Machine-learning estimates for known or invented materials (not simulated directly):

- K3La2InS6 (space group C2/m, #12): ML-r2SCAN+rVV10 mh* 2.44 m0
- Mg3Sm2N4 (space group Pc, #7): ML-r²SCAN mh* 1.36 m0
- Zn4(VO4)3 (space group P-1): ML-r²SCAN mh* 6.5 m0
- Ba4Sr2Si3H2O13 (space group R-3, #148): ML-r²SCAN mh* 8.6 m0
- behierite (tantalum borate): ML-r2SCAN+rVV10, averaged at 300 K average effective mass of holes 1.85 m0
- KErPdO3 (space group P-1, #2): ML-r²SCAN mh* 3.4 m0
- Cs2LiEuBr6 (space group P-1): ML-r2SCAN+rVV10 mh* 2.86 m0
- SrAu2SiS4 (space group I222, #23): ML-r2SCAN+rVV10 mh* 0.46 m0
- Si2Sn3Ge4O15 (space group R-3): ML-r2SCAN+rVV10 mh* 1.37 m0
- K8RbLi3In4Cl24 (space group P-1, #2): ML-r2SCAN+rVV10 mh* 7.6 m0
- Cs2Ca2HgP2 (space group R-3m, #166): ML-r2SCAN+rVV10 mh* 3.23 m0
- SrZn2As2 (space group P-3m1, #164): ML-r²SCAN mh* 0.34 m0
- Ba2ZnO2Cl2 (space group Cmce, #64): ML-r²SCAN mh* 1.71 m0
- CsTlAl2Cl8 (space group R-3): ML-r2SCAN+rVV10 mh* 7.5 m0
- Ba2TeSe2 (space group I4/mmm, #139): ML-r2SCAN+rVV10 mh* 0.74 m0
- LiVO3 (lithium metavanadate) (space group Cm, #8): ML-r²SCAN mh* 5.2 m0
- MgZn2B6S4 (space group Cmc2_1, #36): ML-r2SCAN+rVV10 mh* 0.64 m0
- Ca4SiAs4 (space group P4_2/nmc, #137): ML-r2SCAN+rVV10 mh* 0.85 m0
- MgIn4NiPb2O12 (space group C2, #5): ML-r2SCAN+U mh* 4.7 m0
- CaMnSc4Se8 (space group R3m, #160): ML-r²SCAN mh* 3.21 m0
- rhombohedral perovskite lanthanum cobalt oxide: ML-r²SCAN mh* 2.34 m0
- Ca3La2PuN6 (space group C2/m): ML-r²SCAN mh* 2.39 m0
- KGaMg2F8 (space group P-1): ML-r2SCAN+rVV10 mh* 13.1 m0
- Sr2GaSbTe5 (space group Cmc2_1, #36): ML-r2SCAN+rVV10 mh* 0.50 m0